- Pm3̄m Fe₄N(100) on top of R3̄m Th₃N₄(0001): ML-r²SCAN+rVV10 with HSE06 band edges (remark: this method failed a lab check) Schottky barrier to the conduction band 0.8 eV
- Fdd2 Y₃Ge₅(001) on top of Fm3̄m SrS(100): ML-r²SCAN+rVV10 with HSE06 band edges (remark: this method failed a lab check) Schottky barrier to the conduction band 1.1 eV
- P6₃/mmc NiAs(101̄1) on top of R3̄m Bi₂GeTe₄(0001): ML-r²SCAN+rVV10 with HSE06 band edges (remark: this method failed a lab check) Schottky barrier to the conduction band -0.3 eV
- Fm3̄m Cu(100) on top of P2₁/c LaVO₄(010), lattice match 3: ML-r²SCAN+rVV10 with HSE06 band edges (remark: this method failed a lab check) Schottky barrier to the conduction band 0.8 eV
- P4₂/mnm IrO₂(110) on top of C222₁ BaNb₂O₆(021): ML-r²SCAN+rVV10 with HSE06 band edges (remark: this method failed a lab check) Schottky barrier to the conduction band 1.7 eV
- P2₁/m TaSe₃(001) on top of Pnnm OsP₂(101): ML-r²SCAN+rVV10 with HSE06 band edges (remark: this method failed a lab check) Schottky barrier to the conduction band 0.7 eV
- Pm-3n W(100) on I4/mmm Th2N2Te(103): ML-r²SCAN+rVV10 with HSE06 band edges (remark: this method failed a lab check) Schottky barrier to the conduction band 0.8 eV
- Fm3̄m Al(100) on top of Pn3̄m Cu₂O(110): ML-r²SCAN+rVV10 with HSE06 band edges (remark: this method failed a lab check) Schottky barrier to the conduction band 0.8 eV
- Pnnm NiSb₂(101) on top of R3̄m CaCN₂(011̄2): ML-r²SCAN+rVV10 with HSE06 band edges (remark: this method failed a lab check) Schottky barrier to the conduction band 3.2 eV
- Fm-3m NbN(100) on F-43m ZnS(100): ML-r²SCAN+rVV10 with HSE06 band edges (remark: this method failed a lab check) Schottky barrier to the conduction band 1.0 eV
- Cmcm SrSn(001) on top of I4₁/a SrZnF₄(001): ML-r²SCAN+rVV10 with HSE06 band edges (remark: this method failed a lab check) Schottky barrier to the conduction band 1.0 eV
- P2₁/c MoO₂(010) on top of P4/ncc Sr₃SiO₅(110): ML-r²SCAN+rVV10 with HSE06 band edges (remark: this method failed a lab check) Schottky barrier to the conduction band 3.5 eV
- Fm3̄m Rh(100) on top of R3̄c InF₃(101̄4), lattice match 2: ML-r²SCAN+rVV10 with HSE06 band edges (remark: this method failed a lab check) Schottky barrier to the conduction band 1.8 eV
- P6₃/mmc TaS₂(0001) on top of R3̄m Bi₂Te₂Se(0001): ML-r²SCAN+rVV10 with HSE06 band edges (remark: this method failed a lab check) Schottky barrier to the conduction band 0.2 eV
- P63/mmc Lu(0001) on C2/m In2Si2O7(110): ML-r²SCAN+rVV10 with HSE06 band edges (remark: this method failed a lab check) Schottky barrier to the conduction band 0.2 eV
- Fm-3m LaMg3(110) on Fd-3m ZnRh2O4(100): ML-r²SCAN+rVV10 with HSE06 band edges (remark: this method failed a lab check) Schottky barrier to the conduction band 1.2 eV
- P6₃/mmc Os(0001) on top of P4₂/n Ag₄SiO₄(110): ML-r²SCAN+rVV10 with HSE06 band edges (remark: this method failed a lab check) Schottky barrier to the conduction band 0.6 eV
- Pm3̄m FeNi₃(100) on top of I4̄2d AgInSe₂(101): ML-r²SCAN+rVV10 with HSE06 band edges (remark: this method failed a lab check) Schottky barrier to the conduction band -0.1 eV
- P2₁3 PtAl(100) on top of Imma SiB₃(010): ML-r²SCAN+rVV10 with HSE06 band edges (remark: this method failed a lab check) Schottky barrier to the conduction band 1.0 eV
- Pm3̄m YAg(110) on top of Fd3̄m MgAl₂O₄(111): ML-r²SCAN+rVV10 with HSE06 band edges (remark: this method failed a lab check) Schottky barrier to the conduction band 1.9 eV
- P63/mmc La(0001) on Ibam Ba2ZnAs2(010): ML-r²SCAN+rVV10 with HSE06 band edges (remark: this method failed a lab check) Schottky barrier to the conduction band 0.1 eV
- Fm3̄m PtSn₂(110) on top of 4H SiC(112̄0): ML-r²SCAN+rVV10 with HSE06 band edges (remark: this method failed a lab check) Schottky barrier to the conduction band 1.6 eV
- P63/m Nb3Se4(11-20) on P-4m2 InGaSb2(100) [zincblende (110)]: ML-r²SCAN+rVV10 with HSE06 band edges (remark: this method failed a lab check) Schottky barrier to the conduction band 0.1 eV
- I4/mcm Ta₂Si(101) on top of Pmmm KAuO₂(010): ML-r²SCAN+rVV10 with HSE06 band edges (remark: this method failed a lab check) Schottky barrier to the conduction band 0.5 eV